Estimated by a model fitted to DFT

* Pm-3m BaSnO3(100) on Pmmm KAuO2(010): ML-r2SCAN+rVV10 work of interfacial separation 0.7 J/m2
* orthorhombic Li2PdO2(001) with a cubic magnesium oxide (100) overlayer: ML-r2SCAN+rVV10 work of interfacial separation 1.1 J/m2